Machine-learning estimates, not calculations

1. wurtzite GaN, nearest-neighbour pair of substitutional N on the Ga site and substitutional Cl on the N site: surrogate HSE06 (remark: shallow levels aren't counted) +3/+2 thermodynamic level (from VBM) 0.03 eV
2. α-Al2O3 (R-3c), nearest-neighbor pair of an iron atom at an interstitial site and sulfur replacing an oxygen atom: surrogate HSE06 (remark: shallow levels aren't counted) transition level below conduction band (+4/+3) 7.47 eV
3. Si (Fd-3m), Fe on Si moving with a neighbouring V_Si carrying total charge -2, diamond-cubic: estimated r2SCAN activation energy for migration 1.53 eV
4. 3C-SiC, Bi in place of one C atom next to a S_C substitution: ML-predicted HSE06 (remark: shallow levels aren't counted) ε(+3/+2) referenced to the valence band edge 1.39 eV
5. monoclinic ZrO2, Te_O-Zr_i complex: surrogate HSE06 charge-conserving binding energy for Te_O(0) + Zr_i(+3) → Te_O–Zr_i(+3) 0.57 eV
6. TiSi2 (Fddd), vacancy-mediated Zn diffusion, C54, on Si's site, paired with a vacancy of Si: ML-r2SCAN migration barrier 1.02 eV
7. cubic Y2O3, silicon in place of one yttrium atom next to tantalum in place of one yttrium atom: ML-predicted HSE06 (remark: shallow levels aren't counted) transition level above valence band (-1/-2) 5.37 eV
8. rutile SnO2, nearest-neighbour configuration of one Ge atom in place of a host Sn atom and one Ca atom in place of a host Sn atom: ML-estimated HSE06 binding energy associated with Ca_Sn(0) + Ge_Sn(+1) → Ca_Sn–Ge_Sn(+1) 0.81 eV
9. LiTaO3 (R3c), vacancy-mediated bromine diffusion, rhombohedral, on O's site, paired with a vacancy of O, charge +3: estimated r2SCAN activation energy for migration 2.44 eV
10. polar orthorhombic HfO2, 1NN complex of substitutional Lu on the Hf site with substitutional Re on the Hf site: ML-HSE06 E_B (neutral) 3.58 eV
11. wurtzite AlN (P63mc), vacancy on the N sublattice adjacent to Re on the Al sublattice: ML-HSE06 association energy for Re_Al(-1) + v_N(0) → Re_Al–v_N(-1) 2.77 eV
12. InGaZnO4 (P2/m), substitutional Lu on the In site in the first coordination shell of the V_O defect, an ordered alloy: ML-estimated HSE06 (remark: shallow levels aren't counted) E_C − ε(+2/0) 0.36 eV